Predictions of a model fitted to DFT (not simulated directly).

| Crystal | Symmetry | Theory | Absorptive part ε2 of the complex permittivity for 633 nm light |
|---|---|---|---|
| Cd2ScGa7 | No. 115 | ML-r²SCAN | 34.4 |
| Na5F | Cmmm | ML-r²SCAN | 0.1 |
| ZnZrTa | No. 4 | ML-r²SCAN | 21.6 |
| Zr2B4C | No. 71 | ML-r²SCAN | 16.0 |